## CsCu3TiSe4 (space group P2), Cu vacancy, in the growth that favours it most
ML-r2SCAN with HSE06 band edges results
remark: further charges may be stable
formation energy with Fermi level in mid gap: -0.17 eV

## MgGe₃Te₂Se₃ (space group P6₃), Se vacancy (V_Se), growth conditions most conducive to defect formation
ML-r2SCAN+rVV10 with HSE06 band edges results
remark: further charges may be stable
formation energy with Fermi level in mid gap: 1.46 eV

## Se₄S₂Br₄Cl₂O₉ (space group Pnnm), P at an interstitial site (Pᵢ), growth conditions most conducive to defect formation
ML-r2SCAN+rVV10 with HSE06 band edges results
remark: further charges may be stable
formation energy with Fermi level in mid gap: 4.89 eV

## Cu₂HfTe₂Se (space group C2/m), Te-site Sb (Sb_Te), growth conditions most conducive to defect formation
ML-r2SCAN with HSE06 band edges results
remark: further charges may be stable
formation energy with Fermi level in mid gap: 0.70 eV

## bismuth oxysulphide (space group C2/c), antisite Bi on the S sublattice (Bi_S), growth conditions most conducive to defect formation
ML-r2SCAN+rVV10 with HSE06 band edges results
remark: further charges may be stable
formation energy with Fermi level in mid gap: 0.83 eV

## cubic perovskite strontium metasilicate, Sr-site Cs (Cs_Sr)
an ML model of the study of a defect (r2SCAN, against HSE06's band edges, with one trapped carrier's self-interaction removed) results
remark: further charges may be stable
defect's formation energy in mid-gap, under the growth that favours it: 3.33 eV

## copper antimony disulphide (space group Pnma), Sb-site C (C_Sb), growth conditions most conducive to defect formation
ML-r2SCAN+rVV10 with HSE06 band edges results
remark: further charges may be stable
formation energy with Fermi level in mid gap: 2.66 eV

## stannic oxide (space group P6₃mc), antisite O on the Sn sublattice (O_Sn), growth conditions most conducive to defect formation
ML-r2SCAN+rVV10 with HSE06 band edges results
remark: further charges may be stable
formation energy with Fermi level in mid gap: 6.77 eV